ML estimates

We ran ML-r2SCAN+rVV10 on Na₃As (P6₃/mmc, hexagonal) and found that its basal-plane hole effective mass is 1.52 m₀. When Na3YbBr6 (R3) is calculated with ML-r2SCAN+rVV10, the basal-plane hole effective mass is 5.1 m₀. We ran ML-r2SCAN+rVV10 on CaIn₂Te₄ (I422, tetragonal) and found that its basal-plane hole effective mass is 0.55 m₀. When Sr3CoRu2O9 (P-3m1) is calculated with ML-r2SCAN+U, the basal-plane hole effective mass is 3.13 m₀.